Surrogate-model predictions

Task: estimate the estimated r2SCAN+rVV10 result for tetragonal NbRu (101)/tetragonal TiAlN2 (110) [rock salt (100)].
Answer: work of interfacial separation 3.15 J/m^2

Q: What does estimated r2SCAN+rVV10 give for face-centered cubic Al (110)/cubic HgF2 (110) (remark: this method failed a lab check: work of separation)?
A: The work of interfacial separation is 3.58 J/m^2.

Q: What does estimated r2SCAN+rVV10 give for cubic Laves phase LuIr2 (111)/orthorhombic MoO3 (100) (remark: this method failed a lab check: work of separation)?
A: The work of interfacial separation is 3.39 J/m^2.

Task: estimate the estimated r2SCAN+rVV10 result for orthorhombic Ir2Si (001)/orthorhombic Au2O3 (010) (remark: this method failed a lab check: work of separation).
Answer: work of interfacial separation 3.17 J/m^2